Machine-learning estimates, not calculations

Calculations on the Sn_Si-V_O complex in α-quartz SiO2 with surrogate HSE06 (remark: shallow levels aren't counted) yield a transition level above valence band (-1/-2) of 7.49 eV.